{"formula": "interface of CdS with InxAl1−xAs (x = 0.0625), pseudomorphic on GaAs(001)", "xc": "ML-HSE06 + SOC", "remark": "this method failed a lab check", "valence band offset ΔE_v (positive if lower in In0.0625Al0.9375As) [eV]": -1.01}
{"formula": "Al16GeZn15", "sg": "I-43m", "xc": "ML-r²SCAN+rVV10", "predicted band gap [eV]": 0.00}
{"formula": "Ba17PuCo7O34", "sg": "Pnma", "xc": "ML-r²SCAN+U", "formation energy [eV/atom]": -2.41}
{"formula": "Bi3Sn3In28Nb14", "sg": "P4/mmm, no. 123", "xc": "ML-PBEsol + SOC", "room-temperature resistivity [uOhm cm]": 62}